A fitted model's guesses (not simulated directly):

Rh(001) in contact with δ-MoN-type MoN(10−10)
functional: ML-r2SCAN+rVV10
remark: this method failed a lab check
work of separation: 3.75 J/m²

ML PtS2 supported on Ta(100)
functional: ML-r2SCAN+rVV10
unrelaxed work of separation: 6.50 J/m²